{"formula": "amorphous SiO2/HfO2 with a mixed-oxide dipole layer (75% Mo, 25% Ce)", "xc": "ML-r2SCAN", "remark": "a learned potential made the glass; this method failed a lab check; the HfO2 is largely crystalline", "ΔVT [V]": -0.40}
{"formula": "amorphous Si96K4 oxynitride with 32% N", "xc": "ML-r2SCAN+rVV10", "remark": "a learned potential made the glass", "density [g/cm³]": 2.5}
{"formula": "monolayer SnSe2 on Cu(110)", "xc": "ML-r2SCAN+rVV10 with HSE06 band edges", "remark": "this method failed a lab check", "n-type barrier height [eV]": 0.2}
{"formula": "monoclinic CuCaSrO3", "sg": "No. 12", "case": "neutral O vacancy, O-rich conditions", "xc": "ML-r2SCAN", "formation energy E_f [eV]": 2.9}
{"formula": "2L 1T-TaTe2", "xc": "ML-r2SCAN+rVV10", "remark": "this method failed a lab check", "work of adhesion [J/m²]": 0.38}
{"formula": "Zr2Rh/AlP(001)", "xc": "ML-r2SCAN with HSE06 band edges", "remark": "this method failed a lab check", "n-type barrier height [eV]": 0.4}
{"formula": "interface of InxGa1−xP (x = 0.5) with ZnS0.5Se0.4375Te0.0625 grown on GaAs(001)", "xc": "ML-HSE06 + SOC", "remark": "this method failed a lab check", "valence-band edge of the first layer above that of the second layer [eV]": 0.4}
{"formula": "LiRhIn2", "sg": "Fm-3m", "case": "(111) surface", "xc": "ML-r2SCAN+rVV10", "vacuum work function [eV]": 3.6}
{"formula": "rhombohedral Sr2Si3O8(0001) surface", "sg": "No. 166", "xc": "ML-RPBE", "energy of adsorption of CO (GGA-RPBE) [eV]": -0.3}
{"formula": "monoclinic CaBe2P2O8", "sg": "No. 14", "case": "O vacancy", "xc": "ML-r2SCAN with HSE06 band edges", "remark": "further charges may be stable", "ε(0/-1) − Ev [eV]": 6.9}
{"formula": "tetragonal Ir5ZrSc4", "sg": "No. 123", "xc": "ML-PBEsol", "bulk modulus B [GPa]": 187}
{"formula": "amorphous Hf0.54Ta0.46OxNy (N/(N+O) = 0.13)", "xc": "ML-r2SCAN+rVV10", "remark": "a learned potential made the glass", "density [g/cm³]": 9.0}